Surrogate-model predictions

Task: estimate the estimated r²SCAN result for diffusion of C-site W via C vacancies in 3C-silicon carbide (doubly negative).
Answer: migration barrier 4.43 eV